{"formula": "InBa₃S₄Br", "sg": "I4/mcm", "case": "potassium dopant on a barium site (K_Ba), in the growth environment that most promotes this defect", "xc": "ML-r2SCAN+rVV10 with HSE06 band edges", "remark": "further charges may be stable", "E_form (EF at midgap) [eV]": -0.36}